A fitted model's guesses for known or invented materials (not simulated directly):

When HfTa2Sn3 (space group F222) is calculated with ML-r2SCAN meta-GGA, the resistivity ρ at 300 K is 34.4 uOhm cm.

We ran ML-DFT (PBEsol) on AlZnSn2Rh12 intermetallic (space group P-6m2) and found that its resistivity ρ at 300 K is 37.5 uOhm cm.

When titanium vanadium telluride (Ti3VTe8) (space group R-3m) is calculated with ML-r2SCAN meta-GGA, the resistivity ρ at 300 K is 106 uOhm cm.

When TbNiSiH2 (space group P6_3/mmc) is calculated with ML-r2SCAN meta-GGA, the resistivity ρ at 300 K is 13.0 uOhm cm.